Properties predicted by machine learning (not calculations):

Al3Zn4Ag2 [C2/m, #12] | ML-DFT-r2SCAN | interband ε2 (0.5 eV) 127